Machine-learning estimates, not calculations

- zinc-blende silicon carbide, Pt_Si–C_i complex: estimated DFT-HSE06 pairing energy ((Pt_Si-C_i) (q = +1) from Pt_Si (q = 0) + C_i (q = +1), positive means attraction) 2.38 eV
- IGZO (P2/m), Mg_In–Sn_Ga complex, alloy in an ordered configuration: estimated DFT-HSE06 pairing energy (neutral defects, positive means attraction) 2.87 eV
- wurtzite ZnO (P63mc), C on Zn's site next to Na on Zn's site: ML-DFT-HSE06 pairing energy (neutral defects, positive means attraction) 3.44 eV
- beta-silicon nitride, Y_Si–Vac_N complex: ML-estimated DFT-HSE06 (remark: shallow levels aren't counted) E(−1/−2) - E_VBM 3.9 eV
- zinc-blende SiGe (F-43m), Br on Ge's site next to Sn on Ge's site, an ordered alloy: surrogate DFT-HSE06 (remark: shallow levels aren't counted) E(0/−1) - E_VBM 1.03 eV
- alpha-tin monoxide (P4/nmm), P_O–S_O complex: surrogate DFT-HSE06 (remark: shallow levels aren't counted) E_CBM - E(+1/0) 0.39 eV
- β-gallium oxide, Li_Ga–Te_O complex: ML-predicted DFT-HSE06 pairing energy (neutral defects, positive means attraction) 3.12 eV
- gallium arsenide (F-43m), vacancy-assisted diffusion of substitutional C on As sites, zinc-blende, 2+ charge state: surrogate DFT-HSE06 migration barrier 2.35 eV
- rutile tin dioxide (P42/mnm), S_O–Si_Sn complex: ML-estimated DFT-HSE06 pairing energy (neutral defects, positive means attraction) 0.44 eV
- m-zirconia, P_Zr–Cl_i complex: ML-predicted DFT-HSE06 pairing energy (neutral defects, positive means attraction) 2.09 eV
- baddeleyite-type hafnium oxide, Mo_Hf–Cu_i complex: ML-predicted DFT-HSE06 (remark: shallow levels aren't counted) E(+1/0) - E_VBM 4.13 eV
- 2H-aluminum nitride, Vac_N–Be_i complex: ML-estimated DFT-HSE06 (remark: shallow levels aren't counted) E(−1/−2) - E_VBM 5.38 eV
- alpha-alumina, Cl_O–Ni_Al complex: estimated DFT-HSE06 pairing energy ((Cl_O-Ni_Al) (q = 0) from Cl_O (q = +1) + Ni_Al (q = -1), positive means attraction) 1.17 eV
- tetragonal strontium titanate (I4/mcm), In_Sr–Co_i complex: ML-DFT-HSE06 pairing energy ((In_Sr-Co_i) (q = +2) from In_Sr (q = +1) + Co_i (q = +1), positive means attraction) 0.26 eV
- zirconium silicate (I41/amd), Y_i migration, zircon-type, 3+ charge state: ML-predicted DFT-r2SCAN migration barrier 0.81 eV
- diamond cubic silicon (Fd-3m), Zn_Si–Na_i complex: ML-DFT-HSE06 pairing energy ((Zn_Si-Na_i) (q = 0) from Zn_Si (q = -1) + Na_i (q = +1), positive means attraction) 0.75 eV
- yttrium oxyfluoride (R-3m), Br_i migration, rhombohedral, 1+ charge state: ML-estimated DFT-r2SCAN migration barrier 1.13 eV
- HZO (Pc), B_Zr–Sc_Hf complex, alloy in an ordered configuration: ML-predicted DFT-HSE06 pairing energy (neutral defects, positive means attraction) 1.12 eV
- C (Fd-3m), Au on C's site next to Si on C's site: ML-predicted DFT-HSE06 pairing energy ((Au_C-Si_C) (q = 0) from Au_C (q = 0) + Si_C (q = 0), positive means attraction) 1.1 eV
- bixbyite indium oxide, F_O–Sc_In complex: ML-predicted DFT-HSE06 pairing energy ((F_O-Sc_In) (q = +1) from F_O (q = +1) + Sc_In (q = 0), positive means attraction) 0.12 eV
- AlAs (F-43m), C migration by the interstitial mechanism, zinc-blende, charge +2: ML-DFT-r2SCAN migration barrier 0.9 eV
- cadmium telluride (F-43m), vacancy-assisted diffusion of substitutional Mn on Cd sites, zinc-blende, 3+ charge state: estimated DFT-r2SCAN migration barrier 1.81 eV
- low quartz (silica), O vacancy defect neighboring interstitial vanadium: ML-estimated DFT-HSE06 pairing energy (Fermi level at the conduction band minimum, positive means attraction) 1.28 eV
- c-boron nitride, Mg_B–Vac_B complex: ML-estimated DFT-HSE06 pairing energy ((Mg_B-Vac_B) (q = -4) from Mg_B (q = -1) + Vac_B (q = -3), positive means attraction) -1.15 eV